## Au8Cu2Ga (C2/m), (310) face
ML-RPBE results
E_ads(C) from RPBE: 3.91 eV

## Cd8PdSm2 (Pmc21), (010) face
an ML model of the study of adsorption in HSE06+D4 (starting from r2SCAN's structures) results
HSE06-D4 adsorption energy of OH: -1.52 eV

## NdNi2Si2 (I4/mmm), (001) face
ML-DFT-r2SCAN results
r2SCAN-calculated oxygen adsorption energy ΔE_O: -2.20 eV

## MgPdSn (P63/mmc), (10-12) surface
ML-RPBE results
E_ads(S) from RPBE: -1.08 eV

## CoN8Ti7 (Fm-3m), (100) face
ML-RPBE results
E_ads(N) from RPBE: 0.89 eV

## Ge2YZn (I4/mmm), (105) face
ML-RPBE results
E_ads(O) from RPBE: -1.11 eV

## Gd2Ir2Zn (Immm), (001) face
ML-RPBE results
E_ads(H) from RPBE: -0.37 eV

## InO9V3 (C2/c), (101) face
an ML model of the study of adsorption in HSE06 (starting from r2SCAN's structures) results
HSE06 adsorption energy of H: -0.91 eV

## Fe4Mg3NbSi3Y4 (P-4m2), (201) face
an ML model of the study of adsorption in HSE06+D4 (starting from r2SCAN+rVV10's structures) results
ΔE_O* (HSE06+D4): -2.85 eV

## ZrS2 (P-3m1), (0001) surface
ML-DFT-r2SCAN results
H2O adsorption energy using the regularized-restored SCAN (r²SCAN) functional: -0.47 eV

## As6Ba4NiRh6 (P63mc), (10-10) face
an ML model of the study of adsorption in HSE06+D4 (starting from r2SCAN+rVV10's structures) results
ΔE_O* (HSE06+D4): -0.37 eV

## AsNiV2 (P21/m), (100) face
an ML model of the study of adsorption in HSE06 (starting from r2SCAN's structures) results
HSE06 adsorption energy of H: -0.88 eV

## B3FeTa4 (I4/mcm), (101) face
ML-BEEF-vdW, on RPBE's structures results
H adsorption energy (BEEF-vdW): -0.93 eV

## GaN4Zr3 (Pm-3m), (100) face
an ML model of the study of adsorption in HSE06+D4 (starting from r2SCAN's structures) results
ΔE_N* (HSE06+D4): 0.00 eV

## Ni2Pt3 (P-1), (100) face
ML-RPBE results
E_ads(H) from RPBE: -0.32 eV

## Ga13Sn3 (I41/amd), (111) face
ML-DFT-r2SCAN results
H2O adsorption energy using the regularized-restored SCAN (r²SCAN) functional: -0.28 eV

## AgMgSe4SiZn (I-4), (110) face
an ML model of the study of adsorption in HSE06+D4 (starting from r2SCAN's structures) results
HSE06-D4 adsorption energy of CO: -0.69 eV

## NiSn3Sr2 (Fmmm), (001) face
ML-DFT-r2SCAN results
H2O adsorption energy using the regularized-restored SCAN (r²SCAN) functional: -0.84 eV

## CoMg6Ni3 (P-3m1), (0001) face
an ML model of the study of adsorption in HSE06+D4 (starting from r2SCAN's structures) results
ΔE_O* (HSE06+D4): -1.32 eV

## Ir2ScSn2 (I4/mmm), (112) face
ML-BEEF-vdW, on RPBE's structures results
H adsorption energy (BEEF-vdW): -0.52 eV

## FGa2N (R-3m), (0001) face
ML-RPBE results
E_ads(N) from RPBE: 1.95 eV

## AgSn8Sr2 (P4/mmm), (100) face
an ML model of the study of adsorption in HSE06 (starting from r2SCAN's structures) results
HSE06 adsorption energy of S: -0.95 eV

## ZnBi (F-43m), (210) surface
ML-DFT-r2SCAN results
r2SCAN-calculated fluorine adsorption energy ΔE_F: -0.54 eV

## Ge6KMoN12Ta2 (P-62m), (0001) face
ML-RPBE results
*OOH adsorption energy ΔE from RPBE: 3.68 eV